Estimated by a model fitted to DFT

crystal, space group, system, method, migration barrier [eV]
4H-SiC, #186, "diffusion of the Zn_{Si}-V_{Si} complex, neutral", ML-predicted r2SCAN, 4.92
zinc-blende ZnSe, #216, "diffusion of the Ge_{Zn}-V_{Zn} complex, neutral", surrogate HSE06, 1.82
ZrO2, P42/nmc, "Co migration by the interstitial mechanism, tetragonal, charge +3", ML-estimated r2SCAN, 2.64